Ga3PdLa4 (space group Pmm2) | ML-r²SCAN | vF,rms 2.53 ×10⁵ m/s
Zn2Ni (space group Pnma) | ML-r²SCAN | vF,rms 6.61 ×10⁵ m/s
MgRh2C2 (space group I4/mmm) | ML-r²SCAN | vF,rms 6.01 ×10⁵ m/s
Si9Sb11Se9 (space group P21/m) | ML-r2SCAN+rVV10 | vF,rms 5.13 ×10⁵ m/s
Nb3CoBa4O12 (space group P-1) | ML-r²SCAN | vF,rms 2.48 ×10⁵ m/s
SiCo4Fe5 (space group P4/mmm) | ML-r²SCAN | vF,rms 5.92 ×10⁵ m/s
Sc3NiAl5 (space group P-62m) | ML-r²SCAN | vF,rms 4.45 ×10⁵ m/s
Pt2NiFe3 (space group P4/mmm) | ML-r²SCAN | vF,rms 5.50 ×10⁵ m/s